Compound; Symmetry; Functional; Minimum plasma frequency [eV]
Ag6 B2 Si1 Zn2; No. 38; ML-r2SCAN meta-GGA; 4.25
Al2 Ge2 Mg1 Ni1 Ti2; No. 115; ML-r2SCAN meta-GGA; 1.94
Ag2 Ca5 Mg1; No. 140; ML-r2SCAN meta-GGA; 3.18
Al1 Ca1 Ge2 Mg1; No. 119; ML-r2SCAN meta-GGA; 3.57
Ga3 P3 V4 Zr2; No. 15; ML-r2SCAN meta-GGA; 1.44
Co4 Mo7 Pt1; No. 2; ML-r2SCAN meta-GGA; 2.47
HfTiTe4; C2/m; ML-r2SCAN+rVV10; 1.19
Ge9Ir8Rh3W; I-4m2; ML-r2SCAN meta-GGA; 1.80
Al3 Ge1 Sc2; No. 25; ML-r2SCAN meta-GGA; 3.20
Mn3 S8 Ti1; No. 100; ML-r2SCAN+rVV10; 0.31
Ca3LaRh8; R3m; ML-r2SCAN meta-GGA; 4.22
Ag1 Ca2 Ga3 Pt4; No. 115; ML-r2SCAN meta-GGA; 3.92